K4Dy3BiSe8 (R-3m), (0001) surface | ML-RPBE | RPBE adsorption energy of H: 1.2 eV
ZrSi2 (Fddd), (131) slab | ML-r²SCAN | energy of oxygen adsorption with the regularized-restored SCAN (r²SCAN) functional: -2.0 eV
AlTcS4 (Cmcm), (110) slab | ML-r²SCAN | energy of hydrogen adsorption with the regularized-restored SCAN (r²SCAN) functional: -0.1 eV
IrAs (Cmc21), (100) slab | an ML model of the study of adsorption in HSE06+D4 (starting from r2SCAN's structures) | ΔE_O* (HSE06+D4): 1.4 eV
Er3Ni7B2 (P63/mmc), (10-12) slab | an ML model of the study of adsorption in HSE06 (starting from r2SCAN's structures) | CH3 adsorption energy (HSE06): -0.1 eV
V3Al (Cmcm), (110) slab | ML-RPBE | RPBE adsorption energy of H: -0.7 eV
BaTa2V2O11 (R-3m), (01-18) slab | an ML model of the study of adsorption in HSE06+D4 (starting from r2SCAN's structures) | E_ads of CO (HSE06+D4): -0.5 eV
Sr2Mn3Ir3Rh2O18 (F-43m), (100) slab | ML-RPBE | energy of adsorption of CO (GGA-RPBE): -1.6 eV